All results below come from a machine-learned surrogate that estimates what the named method would give; none is a calculation or measurement. Some random noise has been added.

In surrogate r2SCAN, the dopant segregation energy (best interface site relative to the semiconductor interior, negative if the interface is preferred) associated with the IrGe/Si(111) heterointerface hosting one Zn atom in an interstitial position (remark: an idealized interface) is -2.4 eV.
Note that the surrogate r2SCAN best-site segregation energy for one S atom in an interstitial position at the interface of Pd₂Ge (Fe2P type) on Si(111) (remark: an idealized interface) is -1.1 eV.
In the surrogate r2SCAN description of Sb on a host lattice site at the interface between ZrGa and Si(110) (remark: an idealized interface), the dopant segregation energy (best interface site relative to the semiconductor interior, negative if the interface is preferred) is -0.76 eV.
With surrogate r2SCAN, the segregation energy (negative when the best interface site is more stable than a site inside the semiconductor) for ZrPt₃ on Si(111) with one Ga atom in place of a host Si atom at the interface (remark: an idealized interface) is about -0.7 eV.
Question: For Yb (fcc) on Ge(110) with B at an interstitial site at the interface (remark: an idealized interface), what is the interfacial segregation energy in surrogate r2SCAN? Answer: about -3.53 eV.
Here the dopant segregation energy for an interstitial Cr atom at the Na/Si(001) interface (remark: an idealized interface) is given by surrogate r2SCAN as -0.8 eV.
If you need the segregation energy per dopant atom for a single Nb interstitial located at the SiGe₃(001)/amorphous Hf₀.₇Ga₀.₃O₁.₈₅ boundary (remark: an idealized interface; a learned potential made the glass), surrogate r2SCAN gives -1.4 eV.
Checked the surrogate r2SCAN energy of segregation (dopant at the optimal interface site minus dopant in the semiconductor) for an interstitial C atom located at the Si(111)/Re boundary (remark: an idealized interface) and got about -2.12 eV.
Using surrogate r2SCAN, we find that the segregation energy (dopant energy at the best interface site minus that inside the semiconductor) for the Te_Ge substitutional defect at the buried interface of Pd₅In₃ (relaxed from COD 1539292)-covered Ge(001) (remark: an idealized interface) is -2.4 eV.
Property: minimum segregation energy (interface minus semiconductor interior, at the most favourable site); system: Be on a host lattice site at the interface of WC on Si(001) (remark: an idealized interface); surrogate r2SCAN value: -2.34 eV.
The surrogate r2SCAN prediction for the energy of segregation (dopant at the optimal interface site minus dopant in the semiconductor) of Mo₃Ge (A15) on Si(110) with a single N interstitial at the interface (remark: an idealized interface) is -1.5 eV.
If you need the best-site segregation energy for the Er₃Si₅/Si(110) heterointerface hosting an extra Hf atom between lattice sites (remark: an idealized interface), surrogate r2SCAN gives -3.0 eV.
The surrogate r2SCAN result for the bulk-to-interface transfer energy (dopant energy at the best interface site minus that in the semiconductor) of one Se atom in place of a host Ge atom at the buried interface of VIr₃-covered Ge(001) (remark: an idealized interface) is -2.06 eV.
For the interfacial segregation energy (energy at the preferred interface site, taking the semiconductor interior as zero) of an interface between Ta₂Si and Si(001) containing substitutional As on the Si site (remark: an idealized interface), surrogate r2SCAN yields -0.9 eV.
Method: surrogate r2SCAN; property: interfacial segregation energy; structure: an interstitial Pt atom at the interface of ZrC on Si(111) (remark: an idealized interface); value: -1.9 eV.
We report the surrogate r2SCAN energy of segregation (dopant at the optimal interface site minus dopant in the semiconductor) for one P atom in place of a host Si atom at an interface site in the Ni₃B/SiGe(110) stack (remark: an idealized interface) as -0.75 eV.
When a single B atom replacing Si at the junction of Os (hcp) and Si(111) (remark: an idealized interface) is treated with surrogate r2SCAN, the interface segregation energy (referenced to the dopant inside the semiconductor, negative if the best interface site attracts it) is -0.6 eV.
As for an interface between IrGa and Si(111) containing the In-on-Si substitution (remark: an idealized interface), the solute segregation energy (energy with the dopant at its preferred interface site less that with it in the semiconductor) with surrogate r2SCAN comes out at about -1.4 eV.
